AlGaSb2(110) contacted by Er3Si5 by ML-r2SCAN meta-GGA → specific interface energy γ_i 0.22 J/m²
Cd2SeTe(001) contacted by Sb by ML-r2SCAN meta-GGA → specific interface energy γ_i 0.56 J/m²
GaSb(100) contacted by PtGe by ML-r2SCAN meta-GGA → specific interface energy γ_i 0.42 J/m²
Ta3Au on Ge(001) by ML-r2SCAN meta-GGA → specific interface energy γ_i 0.81 J/m²
CdZnTe2(001) contacted by YC2 by ML-r2SCAN meta-GGA → specific interface energy γ_i -0.53 J/m²
ZnS(001) contacted by Mo5Si3 by ML-r2SCAN meta-GGA → specific interface energy γ_i 1.63 J/m²
Si(111) contacted by Mo8P5, with segregated B by ML-r2SCAN meta-GGA → specific interface energy γ_i 1.09 J/m²
ZnS(001) contacted by Sc3CoC4 by ML-r2SCAN meta-GGA → specific interface energy γ_i -0.92 J/m²
CaAg on ZnTe(110) by ML-r2SCAN meta-GGA → specific interface energy γ_i -1.69 J/m²
ZnO(10-10) contacted by TaSi2 by ML-r2SCAN meta-GGA → specific interface energy γ_i 1.26 J/m²
PtSn on 6H-SiC(000-1) by ML-r2SCAN meta-GGA → specific interface energy γ_i 1.33 J/m²
AlN(10-10) contacted by Sr by ML-r2SCAN meta-GGA → specific interface energy γ_i 1.43 J/m²
Ge(100) contacted by LaRh3 by ML-r2SCAN meta-GGA → specific interface energy γ_i -0.61 J/m²
InGaP2(110) contacted by Pd2Ga by ML-r2SCAN meta-GGA → specific interface energy γ_i 0.71 J/m²
Si(100) contacted by Nb6C5, with segregated Be by ML-r2SCAN meta-GGA → specific interface energy γ_i 1.24 J/m²
Hf2Ga on Ga2AsSb(110) by ML-r2SCAN meta-GGA → specific interface energy γ_i 0.41 J/m²
InAlP2(110) contacted by SrSi by ML-r2SCAN meta-GGA → specific interface energy γ_i -0.44 J/m²
β-Ga2O3(001) contacted by Be5Au by ML-r2SCAN meta-GGA → specific interface energy γ_i -3.07 J/m²
4H-SiC(0001) contacted by Ti5Ge3 by ML-r2SCAN meta-GGA → specific interface energy γ_i 2.00 J/m²
Ti2Pd on InGaP2(001) by ML-r2SCAN meta-GGA → specific interface energy γ_i -0.43 J/m²
VNi3 on GaAs(001) by ML-r2SCAN meta-GGA → specific interface energy γ_i 1.01 J/m²
SiGe(110) contacted by Zr3In by ML-r2SCAN meta-GGA → specific interface energy γ_i -0.45 J/m²
CdSe(10-10) contacted by VPt3 by ML-r2SCAN meta-GGA → specific interface energy γ_i 1.06 J/m²
Ge(100) contacted by NbCrN by ML-r2SCAN meta-GGA → specific interface energy γ_i 0.62 J/m²
ZnSe(110) contacted by BeCu by ML-r2SCAN meta-GGA → specific interface energy γ_i 1.29 J/m²
c-BN(110) contacted by RhPb2 by ML-r2SCAN meta-GGA → specific interface energy γ_i 3.52 J/m²
InAlAs2(001) contacted by ZrSi by ML-r2SCAN meta-GGA → specific interface energy γ_i 0.59 J/m²
AlN(0001) contacted by CaBi2 by ML-r2SCAN meta-GGA → specific interface energy γ_i 1.20 J/m²
AlGaSb2(001) contacted by YSe by ML-r2SCAN meta-GGA → specific interface energy γ_i -0.03 J/m²
BeTe(110) contacted by Ti3Pd5 by ML-r2SCAN meta-GGA → specific interface energy γ_i 0.50 J/m²
Si(111) contacted by Pd5B2, with segregated Sb by ML-r2SCAN meta-GGA → specific interface energy γ_i 0.11 J/m²
diamond(111) contacted by YGa by ML-r2SCAN meta-GGA → specific interface energy γ_i 2.83 J/m²